# ML estimates for possibly hypothetical materials (not simulated directly)

Formula	Space group	System	Functional	Remark	Result
Bi$_4$FeAl$_3$O$_{12}$	R3c	-	ML-r2SCAN+U, with HSE06's ε∞	-	static ε$_r$ 40.1
Hf$_6$Rh$_5$(100)	Pnnm	-	ML-DFT (r2SCAN)	-	vacuum work function 4.02 eV
In$_{0.1875}$Al$_{0.0625}$Ga$_{0.75}$As/In$_{0.375}$Al$_{0.4375}$Ga$_{0.1875}$P interface (substrate: GaAs(001))	-	-	ML-HSE06 + spin-orbit coupling	this method failed a lab check	valence band offset (In$_{0.1875}$Al$_{0.0625}$Ga$_{0.75}$As relative to In$_{0.375}$Al$_{0.4375}$Ga$_{0.1875}$P) 0.75 eV
LaScAg$_2$S$_4$	Cm	neutral vacant scandium site, Sc-rich	ML-DFT (r2SCAN)	-	formation energy 7.03 eV